Surrogate-model predictions

Ba(110)/N-terminated ε-Fe2N-type Ta2N(11−21) interface; ML-predicted r2SCAN+rVV10 (remark: this method has passed no lab check, and failed one on pairs that react); ideal work of separation (W_sep) 1.65 J/m²
BaF2(110) (Fm-3m) covered by CsBr(100) (Pm-3m); ML-predicted r2SCAN+rVV10; separation work 0.25 J/m²
RuAl(110)/orthorhombic perovskite-type LaGaO3(100) interface; ML-predicted r2SCAN+rVV10 (remark: this method failed a lab check: a work of adhesion's change between two substrates); ideal work of separation (W_sep) 2.26 J/m²
Y(0001)/rutile-type OsO2(101) interface; ML-predicted r2SCAN+rVV10 (remark: this method has passed no lab check, and failed one on pairs that react); ideal work of separation (W_sep) 4.68 J/m²
Pd(110) (Fm-3m) covered by HfW2(100) (Fd-3m); ML-predicted r2SCAN+rVV10; separation work 5.76 J/m²
LaInO3(100) (Pnma) covered by BiScO3(010) (Cc); ML-predicted r2SCAN+rVV10; separation work 2.08 J/m²
CaNb2O4(010) (Pbcm) covered by Pd2B(101) (Pnnm); ML-predicted r2SCAN+rVV10 (remark: this method failed a lab check: work of separation); separation work 1.62 J/m²
Pnma Ru2Si(100) on I4/mcm W2B(101); ML-predicted r2SCAN+rVV10; separation work 6.13 J/m²
Cu3Au(111)/aluminium diboride-type ScB2(10−11) interface; ML-predicted r2SCAN+rVV10 (remark: this method has passed no lab check, and failed one on pairs that react); ideal work of separation (W_sep) 2.87 J/m²
AlN(10-10) (P6_3mc) covered by YPO4(110) (I4_1/amd); ML-predicted r2SCAN+rVV10; separation work 1.19 J/m²
Ba(110) on YOF(0001) (rhombohedral oxyfluoride structure); ML-predicted r2SCAN+rVV10 (remark: this method failed a lab check: a work of adhesion's change between two substrates); ideal work of separation (W_sep) 0.53 J/m²
P4mm PbTiO3(100) on F-43m BN(100); ML-predicted r2SCAN+rVV10; separation work 2.94 J/m²
Cmcm YGe(001) on Pmmn Cu3Al(021); ML-predicted r2SCAN+rVV10; separation work 2.12 J/m²
YbPd(111) (Pm-3m) covered by SrTl(111) (Pm-3m); ML-predicted r2SCAN+rVV10; separation work 1.92 J/m²
Cs2SnCl6(111) (Fm-3m) covered by Ni3P(110) (I-4); ML-predicted r2SCAN+rVV10 (remark: this method failed a lab check: work of separation); separation work 0.5 J/m²
Ag5SbS4(110) (Cmc2_1) covered by TiSi2(010) (Fddd); ML-predicted r2SCAN+rVV10 (remark: this method failed a lab check: work of separation); separation work 1.64 J/m²
TaMoN(001) (P4/nmm) covered by WB(112) (I4_1/amd); ML-predicted r2SCAN+rVV10; separation work 2.52 J/m²
SiO2(10-10) (P3_221) covered by Ta(111) (Im-3m); ML-predicted r2SCAN+rVV10 (remark: this method failed a lab check: work of separation); separation work 3.14 J/m²
Pnma CaSnO3(100) on P4/nmm TmOI(001); ML-predicted r2SCAN+rVV10; separation work 0.28 J/m²
C(100) (Fd-3m) covered by BiVO4(010) (C2/c); ML-predicted r2SCAN+rVV10; separation work 1.43 J/m²
Zr5Al3C(10-10) (P6_3/mcm) covered by LaMg(110) (Pm-3m); ML-predicted r2SCAN+rVV10; separation work 2.27 J/m²
Ar(100) (Fm-3m) covered by Al2O3(11-23) (R-3c); ML-predicted r2SCAN+rVV10; separation work 0.18 J/m²
YCuS2(100) (Pnma) covered by AgLaOS(001) (P4/nmm); ML-predicted r2SCAN+rVV10; separation work 0.98 J/m²
K(110)/litharge-type SnO(001) interface; ML-predicted r2SCAN+rVV10 (remark: this method failed a lab check: a work of adhesion's change between two substrates); ideal work of separation (W_sep) 0.32 J/m²
Ti2GaC(10-10) (P6_3/mmc) covered by ZrN(100) (Fm-3m); ML-predicted r2SCAN+rVV10; separation work 1.44 J/m²
GaAsO4(0001) (P3_121) covered by K3As(0001) (P6_3/mmc); ML-predicted r2SCAN+rVV10; separation work 2.19 J/m²
Co2AlSi2(01-11) (P-3m1) covered by Li(100) (Im-3m); ML-predicted r2SCAN+rVV10; separation work 2.02 J/m²
BeO(10-10) (P6_3mc) covered by MoSi2(110) (I4/mmm); ML-predicted r2SCAN+rVV10 (remark: this method failed a lab check: work of separation); separation work 1.35 J/m²
MgF2(110) (P4_2/mnm) covered by Mg(10-11) (P6_3/mmc); ML-predicted r2SCAN+rVV10 (remark: this method failed a lab check: work of separation); separation work 0.68 J/m²
MnAl(201) (P4/mmm) covered by MoO2(10-1) (P2_1/c); ML-predicted r2SCAN+rVV10; separation work 2.25 J/m²
MgCl2(0001) (P-3m1) covered by DyNiSb(110) (F-43m); ML-predicted r2SCAN+rVV10; separation work 0.35 J/m²
I4/m Hf5Te4(110) on P63/mmc AlTi4N3(0001); ML-predicted r2SCAN+rVV10; separation work 2.59 J/m²